Crystal  Symmetry  Method  Splitting between the lowest and second-lowest conduction bands [eV]
YIn3(AlO3)4  P-1  ML-r2SCAN  2.1
Ca2HfAl4SnO12  Imm2  ML-r2SCAN  1.1
K2AuVS4  Fddd  ML-r²SCAN+rVV10  0.0
Pb11H9N3O  Fmm2  ML-r²SCAN+rVV10  0.3
Cs2Rb2ZnAs2  R-3m  ML-r²SCAN+rVV10  1.4
Si2ZrSe6  C2/m  ML-r²SCAN+rVV10  0.3
CaGeF6  P-31c  ML-r2SCAN  1.0
LiLa3CdO6  R-3c  ML-r2SCAN  0.4
ZnH34C28N12  P4_2/nmc  ML-r²SCAN+rVV10  0.0
C3H5O9  P-1  ML-r²SCAN+rVV10  0.2
MgHgTe2  R3m  ML-r²SCAN+rVV10  2.0
KPr2AgS4  Cmcm  ML-r²SCAN+rVV10  0.0
CsScSiS4  P2_1/m  ML-r²SCAN+rVV10  0.3
KScIn2O6  R-3  ML-r²SCAN+rVV10  0.7
Tl4CdV5O15Cl  P4  ML-r2SCAN  0.0
C15H15FO6  P2_1  ML-r²SCAN+rVV10  0.0